Machine-learning estimates, not calculations

| formula | method | remark | ideal work of separation (W$_{sep}$) [J m⁻²] |
|---|---|---|---|
| Ho(10$\bar{1}$1) on a Sm(0001) substrate | estimated r2SCAN+rVV10 | - | 2.28 |
| Fm-3m ZrB12(111) on Pnma YCrO3(110) | estimated r2SCAN+rVV10 | this method failed a lab check: work of separation | 1.94 |